ML-DFT-r2SCAN gives V2H on ZnSe(110) an interfacial energy γ of 0.93 J m-2. ML-DFT-r2SCAN predicts that the V₂C/CdS (0001̄) interface has an interfacial energy γ of 0.59 J m-2. ML-DFT-r2SCAN gives the Rh/3C-SiC (110) interface an interfacial energy γ of 0.71 J m-2. ML-DFT-r2SCAN predicts that the LaSe/BP (001) interface has an interfacial energy γ of 0.81 J m-2. ML-DFT-r2SCAN gives the NbSi₂/InAs (001) interface an interfacial energy γ of 1.47 J m-2. ML-DFT-r2SCAN predicts that the Ta₃B₄/ZnO (0001̄) interface has an interfacial energy γ of -0.53 J m-2. ML-DFT-r2SCAN gives the Er₂Pt/CdTe (001) interface an interfacial energy γ of -0.62 J m-2. ML-DFT-r2SCAN gives ScAs on Si(001), with segregated Er an interfacial energy γ of 0.89 J m-2. ML-DFT-r2SCAN gives the TaIr₃/AlN (101̄0) interface an interfacial energy γ of 2.91 J m-2. ML-DFT-r2SCAN predicts that the RhSi/CdTe (110) interface has an interfacial energy γ of 1.27 J m-2. ML-DFT-r2SCAN predicts that the VIr/GaN (101̄0) interface has an interfacial energy γ of 1.81 J m-2. ML-DFT-r2SCAN gives the La₄Rh₃/SiGe (001) interface an interfacial energy γ of -0.57 J m-2.